1. Zr10CS6 (space group P-31m): ML-DFT-r2SCAN plasma frequency 2.39 eV
2. YTe2C2 (space group P-6): ML-DFT-r2SCAN plasma frequency 3.70 eV
3. IrRh23Nb8 (space group P4/mmm): ML-DFT-r2SCAN plasma frequency 4.82 eV
4. Ni6Ga3In6Cr (space group P4/mmm): ML-DFT-r2SCAN plasma frequency 4.31 eV